Calculated results with some random noise added

According to approximate HSE06, a Si–Si defect pair (Si_Ga–Si_Ga) in zinc-blende gallium phosphide (F4̄3m) has a complex binding energy (positive means attraction) for Si_Ga⁺¹ + Si_Ga⁺¹ + e⁻ -> (Si_Ga-Si_Ga)⁺¹ of 0.05 eV.
At the approximate HSE06 level, a Cl–F defect pair (Cl_O–F_O) in alpha-alumina shows a complex binding energy (positive means attraction) for Cl_O⁺¹ + F_O⁻¹ -> (Cl_O-F_O)⁰ of 1.5 eV.
At the approximate HSE06 level, an oxygen–silicon divacancy (Vac_O–Vac_Si) in zircon-type ZrSiO₄ (remark: v_O–v_Si can rearrange into a lower defect; v_Si can rearrange into a lower defect) shows a complex binding energy (positive means attraction) for Vac_O⁺² + Vac_Si⁻⁴ -> (Vac_O-Vac_Si)⁻² of 6.04 eV.
At the approximate HSE06 level, a Te–Te defect pair (Te_As–Te_As) in ZB gallium arsenide shows a complex binding energy (positive means attraction) for neutral pair from neutral constituents of -0.4 eV.
At the approximate HSE06 level, a Ga–N defect pair (Ga_Ge–N_Ge) in α-germanium shows a complex binding energy (positive means attraction) for Fermi level in the middle of the gap of 0.29 eV.
According to approximate HSE06, a P–S defect pair (P_C–S_C) in cubic diamond (carbon) has a complex binding energy (positive means attraction) for P_C⁰ + S_C⁻¹ -> (P_C-S_C)⁻¹ of 2.33 eV.
According to approximate HSE06, a P–P defect pair (P_Te–P_Te) in zinc-blende ZnTe has a complex binding energy (positive means attraction) for P_Te⁻¹ + P_Te⁻¹ + 2 h⁺ -> (P_Te-P_Te)⁰ of -0.05 eV.
According to approximate HSE06, a F–vacancy defect pair (F_O–Vac_O) in alpha-quartz silica (remark: F_O–v_O(+3) may not be converged) has a complex binding energy (positive means attraction) for F_O⁺¹ + Vac_O⁺² -> (F_O-Vac_O)⁺³ of -0.81 eV.
According to approximate HSE06, Sn on Hf's site next to a vacancy of O in monoclinic HfO2 (P21/c) has a complex binding energy (positive means attraction) for Sn_Hf⁻² + Vac_O⁰ -> (Sn_Hf-Vac_O)⁻² of 0.76 eV.
According to approximate HSE06, an In–Na defect pair (In_Si–Naᵢ) in c-silicon has a complex binding energy (positive means attraction) for In_Si⁻¹ + Naᵢ⁺¹ -> (In_Si-Naᵢ)⁰ of 0.74 eV.
According to approximate HSE06, a Sr–Y defect pair (Sr_Hf–Y_Hf) in HZO (HfZrO₄) (Pc) (ordered alloy structure) (remark: the host may rearrange around Sr_Hf–Y_Hf(+1); the host may rearrange around Sr_Hf(+1)) has a complex binding energy (positive means attraction) for Sr_Hf⁺¹ + Y_Hf⁰ -> (Sr_Hf-Y_Hf)⁺¹ of 0.47 eV.
At the approximate HSE06 level, a P–P defect pair (P_C–P_Si) in 4H-silicon carbide shows a complex binding energy (positive means attraction) for P_C⁺¹ + P_Si⁺¹ -> (P_C-P_Si)⁺² of -0.73 eV.
According to approximate HSE06, a vacancy–H defect pair (Vac_Sr–Hᵢ) in tetragonal strontium titanate (I4/mcm) (remark: sensitive to the host's soft mode; the perfect host can distort, which the reference lacks) has a complex binding energy (positive means attraction) for Vac_Sr⁻² + Hᵢ⁺¹ -> (Vac_Sr-Hᵢ)⁻¹ of 1.1 eV.
According to approximate HSE06, Cd on In's site next to O on P's site in zinc-blende InP (F-43m) has a complex binding energy (positive means attraction) for Cd_In⁻¹ + O_P⁺¹ -> (Cd_In-O_P)⁰ of 1.15 eV.
According to approximate HSE06, a N–N defect pair (N_O–N_O) in beta-gallium oxide has a complex binding energy (positive means attraction) for N_O⁺¹ + N_O⁺¹ -> (N_O-N_O)⁺² of 2.31 eV.
At the approximate HSE06 level, a C–P defect pair (C_Si–P_Si) in β-silicon nitride shows a complex binding energy (positive means attraction) for C_Si⁻² + P_Si⁻¹ -> (C_Si-P_Si)⁻³ of 0.5 eV.
According to approximate HSE06, F on O's site next to F on O's site in Si2N2O (Cmc21) has a complex binding energy (positive means attraction) for F_O⁺¹ + F_O⁺¹ -> (F_O-F_O)⁺² of -0.46 eV.
At the approximate HSE06 level, a Hf–Sr defect pair (Hf_La–Sr_La) in hexagonal lanthanum oxide shows a complex binding energy (positive means attraction) for Hf_La⁺¹ + Sr_La⁰ -> (Hf_La-Sr_La)⁺¹ of 0.73 eV.
At the approximate HSE06 level, a hafnium–oxygen divacancy (Vac_Hf–Vac_O) in hafnon (hafnium silicate) (remark: v_Hf–v_O(-4) may not be converged; v_Hf(-4) may not be converged; some electrons of v_O(-3) may be the host's own) shows a complex binding energy (positive means attraction) for Fermi level at the conduction band minimum of -1.83 eV.
At the approximate HSE06 level, a Nb–vacancy defect pair (Nb_Sn–Vac_O) in rutile tin dioxide shows a complex binding energy (positive means attraction) for Nb_Sn⁺¹ + Vac_O⁺² -> (Nb_Sn-Vac_O)⁺³ of -0.47 eV.
According to approximate HSE06, an O–O defect pair (O_Se–O_Se) in 2H-tungsten diselenide has a complex binding energy (positive means attraction) for neutral pair from neutral constituents of 0.74 eV.
At the approximate HSE06 level, an Al–vacancy defect pair (Al_Mg–Vac_Mg) in B1 magnesium oxide shows a complex binding energy (positive means attraction) for Al_Mg⁺¹ + Vac_Mg⁻² -> (Al_Mg-Vac_Mg)⁻¹ of 0.45 eV.
According to approximate HSE06, a C–Fe defect pair (C_Ga–Fe_Ga) in hexagonal gallium nitride has a complex binding energy (positive means attraction) for C_Ga⁺¹ + Fe_Ga⁻¹ -> (C_Ga-Fe_Ga)⁰ of 0.63 eV.
At the approximate HSE06 level, an Al–N defect pair (Al_Ge–N_O) in rutile germanium dioxide shows a complex binding energy (positive means attraction) for Fermi level in the middle of the gap of -0.41 eV.